The numbers that follow are not calculations or measurements: all are machine-learned estimates of what the specified method would give. Some random noise has been added.

Modelling the complex formed by Se incorporated on the Ge sublattice and Ag incorporated on the Ge sublattice in zinc-blende SiGe (modeled as an ordered alloy) with ML-predicted HSE06, one finds that the binding energy (positive if they attract) (between neutral defects) is about 1.2 eV.
Applied to the magnesium-on-Si substitution at the buried interface of a-La$_{0.9}$Ga$_{0.1}$O$_{1.5}$-covered SiGe(100) (remark: an idealized interface; a learned potential made the glass), ML-predicted r2SCAN gives the interfacial dopant segregation energy as -0.85 eV.
The ML-predicted HSE06 value of the binding energy (positive if they attract) (between neutral defects) for a complex of a Hf-for-In substitution and Cr in an interstitial position (Hf_{In}–Cr_{i}) in zinc-blende indium phosphide is about 1.1 eV.
Going by ML-predicted r2SCAN, the segregation energy (dopant energy at the best interface site minus that inside the semiconductor) for lead on silicon(111) with one boron atom in an interstitial position at the interface (remark: an idealized interface) should be -1.58 eV.
